ML-r²SCAN predicts that Sc6V3Fe4Ge2C [Cm] has a formation enthalpy of -0.4 eV/atom.